# Values estimated by a neural network for possibly hypothetical materials (not first-principles results)

Calculations on V3Ge(SO4)2(OH)6·3H2O (P63/mmc) with ML-DFT (r2SCAN) yield a CBM effective mass of 11.4 m_e. Calculations on Ca3N2 (R-3c) with ML-DFT (r2SCAN) yield a CBM effective mass of 0.267 m_e. With ML-r2SCAN+rVV10, we obtain for triclinic CuTeSeBr (P-1, No. 2) a CBM effective mass of 0.70 m_e. With ML-r2SCAN+U+rVV10, we obtain for triclinic RbTi2TlPt2Cl12 (P1, No. 1) a CBM effective mass of 9.2 m_e. With ML-r2SCAN+rVV10, we obtain for trigonal KInPaCl6 (P-31c, No. 163) a CBM effective mass of 33 m_e. Calculations on trigonal Sr3TiPu2O9 (P-3m1, No. 164) with ML-r2SCAN+U yield a CBM effective mass of 12.3 m_e. Calculations on orthorhombic CsYZnS3 (Cmcm, No. 63) with ML-r2SCAN+rVV10 yield a CBM effective mass of 0.68 m_e. With ML-r2SCAN+rVV10, we obtain for triclinic C6H10INO2 (P-1, No. 2) a CBM effective mass of 5.6 m_e. With ML-r2SCAN+rVV10, we obtain for monoclinic KNpH2Br8 (Cm, No. 8) a CBM effective mass of 13.9 m_e. With ML-DFT (r2SCAN), we obtain for triclinic Cs2K2Ti2CdPb (P-1, No. 2) a CBM effective mass of 1.38 m_e. Calculations on cubic Cd3Si6P8 (P4332, No. 212) with ML-DFT (r2SCAN) yield a CBM effective mass of 1.01 m_e. Calculations on PN3O4F12 (Cmcm) with ML-r2SCAN+rVV10 yield a CBM effective mass of 12.4 m_e. Calculations on double perovskite Ca2LaTaO6 with ML-DFT (r2SCAN) yield a CBM effective mass of 1.21 m_e. Calculations on Ba2TeMo2S2O14 (Pbam) with ML-r2SCAN+U yield a CBM effective mass of 7.2 m_e. Calculations on As4Te3Se3 (Cm) with ML-r2SCAN+rVV10 yield a CBM effective mass of 0.177 m_e. Calculations on tetragonal K2MgAs2O7 (P42/mnm, No. 136) with ML-DFT (r2SCAN) yield a CBM effective mass of 0.52 m_e.